C16H18ClN3O2 [P-1] by ML-HSE06 → estimated VBM–CBM gap 3.69 eV
Ba4SeS3 [C2/m], (31-1) facet by ML-r²SCAN → surface energy 0.37 J m-2